Calculated results with some random noise added

Compound & Space group & Case & Method & Remark & Result \\
\hline
monoclinic HfO2 & - & Sn on Hf's site next to Ti on Hf's site & approximate HSE06 & - & -1/-3 charge-state transition energy above the VBM 4.63 eV \\
wurtzite GaN & - & Cd_Ga-Sn_Ga complex & approximate HSE06 & - & complex binding energy, Cd_Ga(-1) + Sn_Ga(+1) → Cd_Ga–Sn_Ga(0) 0.42 eV \\
HfZrO4 & Pc & interstitial H atom paired with Al occupying one Zr site at nearest-neighbour distance, an ordered alloy & approximate HSE06 & - & association energy for Al_Zr(-1) + H_i(-1) → Al_Zr–H_i(-2) 0.26 eV \\
α-Al2O3 & R-3c & Ca-on-Al substitution paired with Ca substituting for Al at nearest-neighbour distance & approximate HSE06 & the host may rearrange around Ca_Al–Ca_Al(+1) & distance of the +1/0 level below the conduction band 7.88 eV \\
alpha-quartz SiO2 & P3221 & Zr on the Si sublattice adjacent to one S atom in place of a host O atom & approximate HSE06 & - & 0/-1 level relative to the VBM 7.11 eV \\
bixbyite In2O3 & - & magnesium atom occupying an indium site paired with zirconium replacing an indium atom & approximate HSE06 & - & binding energy (positive if they attract) (Fermi level at the conduction band's bottom) 0.52 eV \\
beta-Ga2O3 & C2/m & S substituting for O and substitutional Fe on the Ga site side by side & approximate HSE06 & - & binding energy evaluated at mid-gap -0.13 eV \\
rock-salt MgO & - & Li on Mg's site next to Na on Mg's site & approximate HSE06 & - & pair binding energy at total charge -1 0.83 eV \\